Learned estimates of DFT results for materials that may not exist (not simulated directly):

Formula & Symmetry & Theory & Remark & Highest zone-center phonon frequency [cm-1] \\
\hline
BaSc$_{2}$Be$_{12}$Zn$_{3}$Te$_{19}$ & P$\bar{1}$ & ML-r2SCAN+rVV10 & without LO-TO splitting & 543 \\
CsBaTaSe$_{4}$ & P2$_{1}$/m & ML-r2SCAN+rVV10 & without LO-TO splitting & 298 \\
Ni$_{8}$PdAu & Ccce & ML-r2SCAN & without LO-TO splitting & 278 \\
Al$_{2}$InBSb$_{4}$ & P2$_{1}$ & ML-HSEsol & without LO-TO splitting & 556 \\
Zn$_{2}$MoO$_{4}$(WO$_{3}$) & P2$_{1}$ & ML-r2SCAN & without LO-TO splitting & 917 \\
Ba$_{2}$CaP$_{2}$ & Ibam & ML-r2SCAN+rVV10 & without LO-TO splitting & 295 \\
SrGeMoO6 & P1 & ML-r2SCAN+U & without LO-TO splitting & 882 \\
HoReO$_{5}$ & I$\bar{4}$ & ML-PBE0 & without LO-TO splitting & 1018 \\